ML-HSE06 + SOC gives the Ga0.875Al0.125As/Ga0.0625In0.9375P heterojunction on a (001) InP substrate (remark: this method failed a lab check) an electron barrier from the first layer into the second of 0.00 eV.
ML-r2SCAN predicts that In3PTe3 [Cc] has an electronic permittivity by r2SCAN of 10.2.
ML-r2SCAN+U and HSE06 predicts that BaCo2(As2O7)2 [P-1] has an electronic permittivity of 3.46.
ML-r2SCAN+rVV10 with HSE06 band edges gives the point defect Se_i in MgBaSe2 [P3m1] (in the growth that favours it most) (remark: further charges may be stable) a formation energy with Fermi level in mid gap of 1.04 eV.
ML-r2SCAN predicts that Ti2C (dititanium carbide) [Pnma] has an estimated band gap of 0.00 eV.
ML-r2SCAN predicts that CsBi(SO4)Br2 [P212121] (remark: without LO-TO splitting) has a top optical phonon of 1177 cm-1.
ML-r2SCAN+rVV10 gives HfRu2Se6 [Pbca] a bulk modulus of 105 GPa.
ML-r2SCAN+rVV10 gives glassy B-Hf-Te-O-N (cation ratio B:Hf:Te = 49:31:20, N/(N+O) = 0.36) (remark: a learned potential made the glass) a Young's modulus of 88 GPa.